{"compound": "amorphous Sb53Ta34Sc13 oxide", "method": "ML-DFT-r2SCAN", "remark": "a learned potential made the glass", "formation energy [eV/atom]": -2.3}
{"compound": "CeO2 (001) surface", "space_group": "Pbca, #61", "method": "ML-r2SCAN+U+rVV10", "E_vac − E_VBM [eV]": 6.7}
{"compound": "cubic SrHg(110) deposited on rhombohedral Sb2TeSe2(0001)", "method": "ML-r2SCAN+rVV10 with HSE06 band edges", "remark": "this method failed a lab check", "ΦBn [eV]": -0.3}
{"compound": "amorphous Al10Te2S88", "method": "an ML model of a learned potential", "volumetric mass density [g/cc]": 2.1}
{"compound": "junction between InAlSb (In content 93.75%) and InGaSb (In content 87.5%), strained to CdTe (110)", "method": "ML-HSE06+SOC", "remark": "this method failed a lab check", "VBO (In0.9375Al0.0625Sb relative to In0.875Ga0.125Sb) [eV]": 0.0}
{"compound": "film of hexagonal close-packed Os(0001) on corundum-type Cr2O3(0001)", "method": "ML-r2SCAN+rVV10", "remark": "this method failed a lab check", "W_sep [J m⁻²]": 2.1}
{"compound": "crystalline Nb3MoN4 on amorphous ZrO2", "method": "ML-DFT-r2SCAN", "remark": "a learned potential made the glass", "unrelaxed Wad [J m⁻²]": 2.3}
{"compound": "Cs2AlGaB4Ir6", "space_group": "P3m1", "method": "ML-DFT-r2SCAN", "bulk modulus [GPa]": 71}
{"compound": "KBa3Ta3Nb4O20", "space_group": "Pmmn", "method": "ML-DFT-r2SCAN", "formation energy per atom [eV/atom]": -3.1}
{"compound": "MoRu3P2", "space_group": "Pmc21", "system": "P and Mo on each other's sites, charge: 0", "method": "ML-DFT-r2SCAN", "E_f (close antisite pair) [eV]": 2.8}
{"compound": "Ge3IrSr3 (010) surface", "space_group": "Cmcm, #63", "method": "ML-DFT-r2SCAN", "workfunction [eV]": 1.9}
{"compound": "HfF", "space_group": "P4/mmm", "method": "ML-DFT-r2SCAN", "bare plasma frequency ωpl [eV]": 4.1}